Output of a DFT surrogate (not simulated directly).

Crystal, Symmetry, System, Functional, Result
orthorhombic Mg₈SiSe₃S₆, "Pmmn, No. 59", -, ML-r²SCAN+rVV10, "average lattice thermal conductivity κ_L at room temperature without isotope scattering (Boltzmann transport equation, r2SCAN) 4.5 W/m-K"
Na4Mg4Br9Cl3, Fddd, -, ML-r²SCAN, "average lattice thermal conductivity κ_L at room temperature without isotope scattering (Boltzmann transport equation, r2SCAN) 0.81 W/m-K"
monoclinic Ca₄BrN₂F, "C2/c, No. 15", for T = 300 K, ML-r²SCAN, lattice thermal conductivity κ_pure of isotopically pure material 3.3 W/m-K
Hf7ZrO16, P-42m, at 300 K, ML-r²SCAN, lattice thermal conductivity κ_pure of isotopically pure material 2.85 W/m-K
orthorhombic CaZnHfO₄, "Cmcm, No. 63", for T = 300 K, ML-r²SCAN, lattice thermal conductivity κ_pure of isotopically pure material 10.6 W/m-K
tetragonal Zr₂CoCuSn₂, "P4̄m2, No. 115", for T = 300 K, ML-r²SCAN, lattice thermal conductivity κ_pure of isotopically pure material 14.3 W/m-K
orthorhombic Na₂TiBr₄, "Pbam, No. 55", for T = 300 K, ML-r²SCAN+U, lattice thermal conductivity κ_pure of isotopically pure material 0.89 W/m-K
orthorhombic TeO₃, "Pbcm, No. 57", -, ML-r²SCAN, "average lattice thermal conductivity κ_L at room temperature without isotope scattering (Boltzmann transport equation, r2SCAN) 31.0 W/m-K"
triclinic La₂Lu₄O₉, "P1̄, No. 2", for T = 300 K, ML-r²SCAN, lattice thermal conductivity κ_pure of isotopically pure material 3.7 W/m-K
NaMgScTe3, R3m, at 300 K, ML-r²SCAN+rVV10, lattice thermal conductivity κ_pure of isotopically pure material 1.82 W/m-K
tetragonal CaCuF₄, "I4/mcm, No. 140", for T = 300 K, ML-r²SCAN, lattice thermal conductivity κ_pure of isotopically pure material 5.2 W/m-K
monoclinic Ce₂Br₅, "P2₁/m, No. 11", for T = 300 K, ML-r²SCAN+rVV10, lattice thermal conductivity κ_pure of isotopically pure material 1.31 W/m-K
tetragonal Ag₂CdGeSe₄, "I4̄2m, No. 121", -, ML-r²SCAN+rVV10, "average lattice thermal conductivity κ_L at room temperature without isotope scattering (Boltzmann transport equation, r2SCAN) 0.50 W/m-K"
Ca2TeAt2, P-3m1, at 300 K, ML-r²SCAN, lattice thermal conductivity κ_pure of isotopically pure material 1.71 W/m-K
monoclinic Nb₂MoO₆, "P2/c, No. 13", temperature: 300, ML-r²SCAN, "average lattice thermal conductivity κ_L at room temperature without isotope scattering (Boltzmann transport equation, r2SCAN) 9.8 W/m-K"
monoclinic Ca₂LaMoO₅N, "P2₁, No. 4", for T = 300 K, ML-r²SCAN, lattice thermal conductivity κ_pure of isotopically pure material 2.16 W/m-K
trigonal YPtTaO₆, "P312, No. 149", temperature: 300, ML-r²SCAN, "average lattice thermal conductivity κ_L at room temperature without isotope scattering (Boltzmann transport equation, r2SCAN) 8.7 W/m-K"
tetragonal La₂PdSiO₆, "I4mm, No. 107", for T = 300 K, ML-r²SCAN, lattice thermal conductivity κ_pure of isotopically pure material 4.9 W/m-K
K4Y2In2S7O7, P21/m, at 300 K, ML-r²SCAN, lattice thermal conductivity κ_pure of isotopically pure material 0.94 W/m-K
Hg6P9I2Br, Cm, at 300 K, ML-r²SCAN, lattice thermal conductivity κ_pure of isotopically pure material 0.96 W/m-K
monoclinic LuPtF₇, "P2₁/c, No. 14", temperature: 300, ML-r²SCAN, "average lattice thermal conductivity κ_L at room temperature without isotope scattering (Boltzmann transport equation, r2SCAN) 2.30 W/m-K"
tetragonal Li₂CdSnSe₄, "I4̄2m, No. 121", for T = 300 K, ML-r²SCAN+rVV10, lattice thermal conductivity κ_pure of isotopically pure material 5.2 W/m-K
trigonal MoSiP₃, "P3̄m1, No. 164", temperature: 300, ML-r²SCAN, "average lattice thermal conductivity κ_L at room temperature without isotope scattering (Boltzmann transport equation, r2SCAN) 58 W/m-K"
La2O3, Ia-3, at 300 K, ML-r²SCAN, lattice thermal conductivity κ_pure of isotopically pure material 6.6 W/m-K
triclinic Sn₇Ga₄Te₁₁Se₂, "P1̄, No. 2", temperature: 300, ML-r²SCAN+rVV10, "average lattice thermal conductivity κ_L at room temperature without isotope scattering (Boltzmann transport equation, r2SCAN) 0.64 W/m-K"
tetragonal SnSiSe₄, "P4̄2c, No. 112", for T = 300 K, ML-r²SCAN+rVV10, lattice thermal conductivity κ_pure of isotopically pure material 2.47 W/m-K
TaTiSi3N7, Pm, -, ML-r²SCAN, "average lattice thermal conductivity κ_L at room temperature without isotope scattering (Boltzmann transport equation, r2SCAN) 33 W/m-K"
trigonal PScSe₂, "P3m1, No. 156", temperature: 300, ML-r²SCAN, "average lattice thermal conductivity κ_L at room temperature without isotope scattering (Boltzmann transport equation, r2SCAN) 5.8 W/m-K"
monoclinic Ba₂Bi₂Se₅, "P2₁/c, No. 14", -, ML-r²SCAN, "average lattice thermal conductivity κ_L at room temperature without isotope scattering (Boltzmann transport equation, r2SCAN) 0.67 W/m-K"
tetragonal Rb₃Nb(O₂)₄, "I4̄2m, No. 121", -, ML-r²SCAN, "average lattice thermal conductivity κ_L at room temperature without isotope scattering (Boltzmann transport equation, r2SCAN) 0.78 W/m-K"
SrBi2Se4, Cccm, at 300 K, ML-r²SCAN+rVV10, lattice thermal conductivity κ_pure of isotopically pure material 1.11 W/m-K
trigonal SrCa₃Zn₈As₈, "P3̄m1, No. 164", -, ML-r²SCAN, "average lattice thermal conductivity κ_L at room temperature without isotope scattering (Boltzmann transport equation, r2SCAN) 3.00 W/m-K"